ML estimates for possibly hypothetical materials

Calculations on Ti0.56Zr0.31Si0.13 metallic glass with ML-r2SCAN meta-GGA (remark: a learned potential made the glass; the modulus is about 15% above a fully relaxed glass's) yield a Young's modulus of 98 GPa.
With ML-r2SCAN+rVV10, we obtain for amorphous Pd57W18Ba14Ta11 oxide (remark: a learned potential made the glass) a per-atom formation energy of -1.84 eV atom⁻¹.
With ML-r2SCAN meta-GGA, we obtain for tetragonal La2Ta2Mn2Al3Pt (P-4m2, tetragonal) a bare plasma frequency ω_pl of 2.04 eV.
With ML-r2SCAN meta-GGA, we obtain for the CaHf/amorphous Al2O3 interface (remark: a learned potential made the glass) an unrelaxed work of separation of 2.78 J m⁻².
Calculations on Sb on Ge's site in BaGa2GeTe5 (P21) with ML-HSE06 hybrid DFT (remark: further charges may be stable) yield a donor level (+/0) above E_v of 1.00 eV.
Calculations on hexagonal LaCa2ZnP3 (P63/mmc, hexagonal) with ML-r2SCAN meta-GGA yield a static dielectric constant κ of 21.1.
With ML-r2SCAN meta-GGA, we obtain for amorphous Si79Ca21 oxynitride with 51% N (remark: a learned potential made the glass) a low-frequency dielectric constant of 8.5.
Calculations on monoclinic HgZn4BeTe6 (Cm, monoclinic) with ML-HSE06 hybrid DFT yield a predicted energy gap of 2.06 eV.
Calculations on trigonal LuPtV2O4 (P-3m1, trigonal) with ML-r2SCAN+U yield a formation energy per atom of -2.42 eV atom⁻¹.
Calculations on a-Ge0.51La0.25Ca0.24O1.64 with ML-r2SCAN meta-GGA (remark: a learned potential made the glass) yield a low-frequency dielectric constant of 13.2.
With ML-r2SCAN meta-GGA, we obtain for monoclinic KZnH3 (P21/c, monoclinic) a CBM effective mass of 0.75 m0.
Calculations on CsHBrF7 (Pbam) with ML-r2SCAN meta-GGA yield a static dielectric constant κ of 5.61.
Calculations on amorphous Sc68Mg32 oxide with ML-r2SCAN with HSE06's shift (remark: a learned potential made the glass; this method failed a lab check) yield a predicted Tauc optical gap of 5.41 eV.
With ML-r2SCAN meta-GGA, we obtain for Ba2Sr3CSi5 (P-6m2) a bulk modulus B_0 of 45.8 GPa.
Calculations on crystalline Ti3Ir on amorphous Al2O3 with 7 O/nm² between them with ML-r2SCAN meta-GGA (remark: a learned potential made the glass) yield an unrelaxed work of separation of 2.93 J m⁻².
With an ML model of the study of adsorption in HSE06+D4 (starting from r2SCAN's structures), we obtain for the (10-1) surface of CaGeO3 (P-1) an OH adsorption energy (HSE06+D4) of 1.89 eV.
With ML-r2SCAN meta-GGA, we obtain for KSbF6 (R-3m) a CBM effective mass of 0.83 m0.
With ML-r2SCAN meta-GGA, we obtain for tetragonal Y2InAlC (P4/mmm, tetragonal) a formation energy per atom of -0.53 eV atom⁻¹.
With ML-r2SCAN meta-GGA, we obtain for Nb3Pt on BAs(001) an interfacial energy γ of 1.07 J m⁻².
With ML-r2SCAN meta-GGA, we obtain for tetragonal ordered Ba0.8Ca0.2F2 (I4/m, tetragonal) a m_h* of 7.0 m0.
Calculations on rhombohedral Zr3PoO8(01-18) surface (R-3m, rhombohedral) with ML-r2SCAN meta-GGA yield an ionization potential (IP) of 5.95 eV.
Calculations on triclinic C10F8Al2S (P-1, triclinic) with ML-r2SCAN+rVV10 yield a bulk modulus B_0 of 17.5 GPa.
Calculations on the In0.0625Al0.9375Sb–In0.6875Al0.125Ga0.1875As0.3125P0.6875 heterointerface on GaSb(110) with ML-HSE06 + SOC (remark: this method failed a lab check) yield a valence band discontinuity ΔE_v (positive if higher in the first layer) of 0.42 eV.
Calculations on ScB2 on ZnO(000-1) with ML-r2SCAN meta-GGA yield an interfacial energy γ of -3.85 J m⁻².
With ML-r2SCAN meta-GGA, we obtain for rhombohedral W9Ta7N24(40-41) surface (R3, rhombohedral) a surface formation energy of 2.14 J m⁻².
With ML-r2SCAN+rVV10, we obtain for a-Zn0.73Ta0.17Sn0.07Ga0.03O1.34 (remark: a learned potential made the glass) a Young's modulus of 98 GPa.
Calculations on Hf5Si3 on BAs(001) with ML-r2SCAN meta-GGA yield an interfacial energy γ of 0.84 J m⁻².
With ML-r2SCAN+rVV10, we obtain for a neutral Pd vacancy in Bi6Pd14AuSe14 (R-3m) (Pd-rich) a formation enthalpy of 0.71 eV.
Calculations on BaAg2SiS4 (I222) with ML-r2SCAN meta-GGA yield a static dielectric constant κ of 10.8.
With ML-BEEF-vdW, on RPBE's structures, we obtain for tetragonal PdAg(101) surface (P4/mmm, tetragonal) a S adsorption energy (BEEF-vdW) of -0.99 eV.
With ML-HSE06 hybrid DFT, we obtain for the (210) surface of Au4S3O3 (F-43m) (from the bulk band edges) an ionization potential (IP) of 6.74 eV.
With ML-r2SCAN meta-GGA, we obtain for rhombohedral Mg2GaSbO6 (R3, rhombohedral) (temperature: 300) an isotopically pure average lattice thermal conductivity at room temperature (r2SCAN, BTE) of 12.1 W/mK.